Surrogate-model predictions

A complex of a Lu_Hf substitution and substitutional tin on the hafnium sublattice in monoclinic HfO2 was studied in ML-HSE06 (remark: shallow levels aren't counted), where its (+1/0) level measured from the valence band maximum equals 0.24 eV.